Machine-learning estimates, not calculations

Q: What does estimated hybrid DFT (HSE06) give for Lu at the Hf position neighboring As at the O position (LuHf–AsO) in monoclinic hafnium oxide?
A: The binding energy of the complex for As_O^{+7} + Lu_Hf^{-1} -> (As_O–Lu_Hf)^{+6} (energy cost of separating the pair) is 1.87 eV.

Q: What does surrogate hybrid DFT (HSE06) give for Si at the Al position neighboring As at the O position (SiAl–AsO) in theta-alumina (remark: shallow levels aren't counted)?
A: The (+1/0) donor level below the conduction band is 4.18 eV.

Q: What does surrogate hybrid DFT (HSE06) give for an O interstitial defect neighboring Au at the C position (O_i–Au_C) in 4H-silicon carbide?
A: The binding energy of the complex for Fermi level in the middle of the gap (energy cost of separating the pair) is 1.26 eV.

Q: What does surrogate hybrid DFT (HSE06) give for a F interstitial defect neighboring Re at the Si position (F_i–Re_Si) in alpha-quartz silica [P3221]?
A: The binding energy of the complex for Re_Si^{+1} + F_i^{-1} -> (Re_Si–F_i)^{0} (energy cost of separating the pair) is 1.92 eV.